{"compound": "Ru2B3 on c-BN(001)", "method": "ML-r2SCAN meta-GGA", "interfacial energy σ [J/m^2]": 3.93}
{"compound": "Hf3Rh5 on Si(001)", "method": "ML-r2SCAN meta-GGA", "interfacial energy σ [J/m^2]": 0.25}
{"compound": "RhAs deposited on In2AsP(001)", "method": "ML-r2SCAN meta-GGA", "interfacial energy σ [J/m^2]": 0.72}
{"compound": "FeSn deposited on ZnO(10-10)", "method": "ML-r2SCAN meta-GGA", "interfacial energy σ [J/m^2]": 1.35}
{"compound": "PdCoO2 deposited on InP(100)", "method": "ML-r2SCAN meta-GGA", "interfacial energy σ [J/m^2]": -1.95}
{"compound": "CaGe deposited on InAlAs2(110)", "method": "ML-r2SCAN meta-GGA", "interfacial energy σ [J/m^2]": -0.27}
{"compound": "CuZn deposited on 6H-SiC(0001)", "method": "ML-r2SCAN meta-GGA", "interfacial energy σ [J/m^2]": 1.92}
{"compound": "Ti3Ir deposited on AlGaAs2(001)", "method": "ML-r2SCAN meta-GGA", "interfacial energy σ [J/m^2]": 0.21}
{"compound": "HfSi2 deposited on c-BN(110)", "method": "ML-r2SCAN meta-GGA", "interfacial energy σ [J/m^2]": 2.75}
{"compound": "NbS on 4H-SiC(000-1)", "method": "ML-r2SCAN meta-GGA", "interfacial energy σ [J/m^2]": 1.46}
{"compound": "ScGa deposited on ZnTe(001)", "method": "ML-r2SCAN meta-GGA", "interfacial energy σ [J/m^2]": -0.28}
{"compound": "ScPd deposited on SiGe(110)", "method": "ML-r2SCAN meta-GGA", "interfacial energy σ [J/m^2]": 0.18}
{"compound": "Nb3Ga deposited on In2AsP(001)", "method": "ML-r2SCAN meta-GGA", "interfacial energy σ [J/m^2]": 0.00}
{"compound": "ScGa deposited on Si(111)", "method": "ML-r2SCAN meta-GGA", "interfacial energy σ [J/m^2]": 0.19}
{"compound": "RhGe deposited on diamond(100)", "method": "ML-r2SCAN meta-GGA", "interfacial energy σ [J/m^2]": 4.25}
{"compound": "CuTe deposited on BeTe(110)", "method": "ML-r2SCAN meta-GGA", "interfacial energy σ [J/m^2]": 0.60}
{"compound": "ErSi deposited on O-terminated diamond(111)", "method": "ML-r2SCAN meta-GGA", "interfacial energy σ [J/m^2]": -5.92}
{"compound": "TiIr on Cd2SeTe(001)", "method": "ML-r2SCAN meta-GGA", "interfacial energy σ [J/m^2]": 0.57}
{"compound": "VIr deposited on AlGaN2(0001)", "method": "ML-r2SCAN meta-GGA", "interfacial energy σ [J/m^2]": 1.09}
{"compound": "PdGa deposited on InAs(100)", "method": "ML-r2SCAN meta-GGA", "interfacial energy σ [J/m^2]": 0.88}
{"compound": "HfGe deposited on diamond(100)", "method": "ML-r2SCAN meta-GGA", "interfacial energy σ [J/m^2]": 3.29}
{"compound": "Nb6C5 deposited on α-Ga2O3(0001)", "method": "ML-r2SCAN meta-GGA", "interfacial energy σ [J/m^2]": -0.34}
{"compound": "NiAl deposited on ZnO(0001)", "method": "ML-r2SCAN meta-GGA", "interfacial energy σ [J/m^2]": -1.81}
{"compound": "Pd2Si deposited on InGaAs2(110)", "method": "ML-r2SCAN meta-GGA", "interfacial energy σ [J/m^2]": 0.85}
{"compound": "LaSe deposited on 4H-SiC(0001)", "method": "ML-r2SCAN meta-GGA", "interfacial energy σ [J/m^2]": 2.10}
{"compound": "VB2 deposited on BP(110)", "method": "ML-r2SCAN meta-GGA", "interfacial energy σ [J/m^2]": 2.33}
{"compound": "NiAl deposited on 6H-SiC(000-1)", "method": "ML-r2SCAN meta-GGA", "interfacial energy σ [J/m^2]": 2.09}
{"compound": "ErS deposited on Ge(110)", "method": "ML-r2SCAN meta-GGA", "interfacial energy σ [J/m^2]": 0.53}
{"compound": "RhGa deposited on BP(001)", "method": "ML-r2SCAN meta-GGA", "interfacial energy σ [J/m^2]": 1.09}
{"compound": "NbCrN on In2AsP(001)", "method": "ML-r2SCAN meta-GGA", "interfacial energy σ [J/m^2]": 0.30}
{"compound": "AuPb3 deposited on InAlAs2(001)", "method": "ML-r2SCAN meta-GGA", "interfacial energy σ [J/m^2]": 0.58}
{"compound": "Ca2N deposited on In2AsP(001)", "method": "ML-r2SCAN meta-GGA", "interfacial energy σ [J/m^2]": -0.99}